Approximate values: calculated results with some random noise added.

Note on the crystalline Ti3W/a-Al2O3 interface, interfacial oxygen 4.5 nm⁻² (remark: a learned potential made the glass): work of separation W_sep without relaxation with approximate DFT-r2SCAN is about 2.1 J m⁻².
For the work of separation W_sep without relaxation for the Y3Ba/a-ZrO2 interface (remark: a learned potential made the glass), the approximate DFT-r2SCAN value is 3.91 J m⁻².
For the crystalline MoTiC2/a-ZrO2 interface, interfacial oxygen 2 nm⁻² (remark: a learned potential made the glass), the work of separation W_sep without relaxation at the approximate DFT-r2SCAN level of theory is 4.10 J m⁻².
The approximate DFT-r2SCAN prediction for the work of separation W_sep without relaxation of the crystalline AlMo/a-HfSiO4 interface, interfacial oxygen 4.5 nm⁻² (remark: a learned potential made the glass) is 2.99 J m⁻².
Next is the crystalline Re/a-HfO2 interface, interfacial oxygen 4.5 nm⁻² (remark: a learned potential made the glass), where approximate DFT-r2SCAN puts the work of separation W_sep without relaxation at about 2.1 J m⁻².
Our approximate r2SCAN+rVV10 estimate of the ideal work of separation (unrelaxed) for a TiTe2 contact to 1L TiS3 is 0.21 J m⁻².
For Mo3Ni on amorphous SiO2 (remark: a learned potential made the glass), the work of separation W_sep without relaxation expected from approximate DFT-r2SCAN is 1.4 J m⁻².
Approximate DFT-r2SCAN work of separation W_sep without relaxation for W3Be on amorphous ZrO2 (remark: a learned potential made the glass): 3.6 J m⁻².
If you need the ideal work of separation (unrelaxed) for a CoSi2(111) contact to 1L PdS2 (remark: the sheet didn't stay whole), approximate r2SCAN+rVV10 gives 0.44 J m⁻².
The approximate DFT-r2SCAN work of separation W_sep without relaxation for the crystalline MoNb/a-Al2O3 interface, interfacial oxygen 2 nm⁻² (remark: a learned potential made the glass) is about 1.96 J m⁻².
For the work of separation W_sep without relaxation for the crystalline Mo3Ta/a-ZrO2 interface, interfacial oxygen 4.5 nm⁻² (remark: a learned potential made the glass), the approximate DFT-r2SCAN value is 3.73 J m⁻².
Approximate DFT-r2SCAN work of separation W_sep without relaxation for the Mn3Nb/a-HfO2 interface (remark: a learned potential made the glass): about 3.16 J m⁻².
The approximate r2SCAN+rVV10 result for the ideal work of separation (unrelaxed) of monolayer MoSSe (S side down) on Td-WTe2 is about 0.45 J m⁻².
If you need the work of separation W_sep without relaxation for the crystalline W3MoN4/a-HfO2 interface, interfacial oxygen 2 nm⁻² (remark: a learned potential made the glass), approximate DFT-r2SCAN gives about 3.32 J m⁻².
Approximate r2SCAN+rVV10 | a Mo(110) contact to 1L MoTe2 | ideal work of separation (unrelaxed) | 1.5 J m⁻²
At the approximate r2SCAN+rVV10 level, the ideal work of separation (unrelaxed) for an Ir(100) contact to 1L α-In2Se3 (tetrahedral In down) (remark: the sheet didn't stay whole) is about 2.38 J m⁻².
For a RhTe2 contact to 1L BiOI, the ideal work of separation (unrelaxed) at the approximate r2SCAN+rVV10 level of theory is 0.4 J m⁻².
Applied to a CoSi2(111) contact to 1L ZrNCl, approximate r2SCAN+rVV10 gives the ideal work of separation (unrelaxed) as 0.69 J m⁻².
